# A fitted model's guesses (not simulated directly)

Calculations on the titanium disilicide (010) [Cmcm]/Bi2GeTe4(0001) interface with ML-r²SCAN+rVV10 (remark: this method failed a lab check) yield a work per unit area to separate the interface into two free surfaces of 1.17 J/m².

Calculations on Sr2MgP2S6 in C2/c with ML-r²SCAN and r²SCAN+rVV10 yield a total (electronic + ionic) dielectric constant of 10.3.

Calculations on the (20-1) facet of Zr5Te4P in C2/m with ML-r²SCAN yield a surface energy γ of 0.57 J/m².

With ML-r²SCAN+rVV10, we obtain for the (131) facet of Mo2Sb3P2 in C2/m a surface energy γ of 0.92 J/m².

Calculations on a dimolybdenum boride/4H-SiC(0001) stack with ML-r²SCAN yield a specific interface energy γ_i of 2.50 J/m².

With ML-r²SCAN+rVV10 with HSE06 band edges, we obtain for antisite zinc on the silver sublattice in pirquitasite (AZTS) in I-4 (growth conditions giving the lowest defect formation energy) (remark: further charges may be stable) a defect formation energy with E_F halfway between the VBM and CBM of 0.32 eV.

With ML-r²SCAN+rVV10, we obtain for Bi/Li site exchange in KLi2Bi in Pmmn (charge: 0) an energy cost of swapping two nearby atoms of 3.02 eV.

With ML-r²SCAN, we obtain for Ba4Y2Ga4RhAu5 in P-3m1 a bulk modulus K of 48.7 GPa.